Rough figures, taken from calculations and perturbed at random

formula & space group & case & method & remark & result \\
\hline
zinc-blende InP & - & migration of the aluminum interstitial, q=+3 & approximate HSE & - & migration barrier (in all three dimensions) 1.31 eV \\
cubic CaF$_2$ & - & complex of oxygen at the fluorine position and oxygen at the fluorine position & approximate HSE & the host may rearrange around O_F(+1) & binding energy (positive if they attract) (O_F(+1) + O_F(+1) → O_F–O_F(+2)) 3.77 eV \\
h-BN & P6$_3$/mmc & complex of carbon at the nitrogen position and antisite boron on the nitrogen sublattice & approximate HSE & B_N–C_N(+3) may not be converged & transition level above valence band (+3/+1) 0.29 eV \\
ZrSiO4 & I41/amd & La on Zr's site next to a vacancy of O & approximate HSE & - & transition level above valence band (+2/+1) 0.92 eV \\
diamond-cubic Ge & Fd$\bar{3}$m & complex of a germanium vacancy and substitutional sulfur & approximate HSE & - & binding energy (positive if they attract) (between neutral defects) 2.39 eV \\
wurtzite AlN & P63mc & Li on Al's site next to a vacancy of N & approximate HSE & - & binding energy (positive if they attract) (between neutral defects) 5.33 eV \\
α-quartz O$_2$Si & - & complex of tin at the silicon position and magnesium at the silicon position & approximate HSE & the host may rearrange around Mg_Si–Sn_Si(0); the host may rearrange around Mg_Si(0) & binding energy (positive if they attract) (between neutral defects) 1.2 eV \\
beta-Ga$_2$O$_3$ & - & complex of hydrogen in an interstitial position and lithium at the gallium position & approximate HSE & - & binding energy (positive if they attract) (Fermi level at mid-gap) 1.41 eV \\
alpha-Al$_2$O$_3$ & - & complex of calcium at the aluminum position and carbon at the aluminum position & approximate HSE & - & binding energy (positive if they attract) (C_Al(+1) + Ca_Al(0) → C_Al–Ca_Al(+1)) 0.83 eV \\
bixbyite In2O3 & Ia-3 & Al on In's site next to Mo on In's site & approximate HSE & - & binding energy (positive if they attract) (Al_In(0) + Mo_In(+1) → Al_In–Mo_In(+1)) -0.03 eV \\
rutile O$_2$Ti & P4$_2$/mnm & complex of hydrogen in an interstitial position and hydrogen in an interstitial position & approximate HSE & sensitive to the host's soft mode & transition level below conduction band (+2/0) 0.13 eV \\
2H-MoS2 & P63/mmc & C on S's site next to W on Mo's site & approximate HSE & - & binding energy (positive if they attract) (C_S(-1) + W_Mo(0) → C_S–W_Mo(-1)) -0.39 eV \\